Machine-learning estimates, not calculations

| formula | symmetry | case | functional | remark | transition level for -4/-5 relative to the VBM [eV] |
|---|---|---|---|---|---|
| HfO2 | Pca21 | nearest-neighbor pair of Y at a Hf site and W in place of one Hf atom | surrogate HSE06 | shallow levels aren't counted | 5.52 |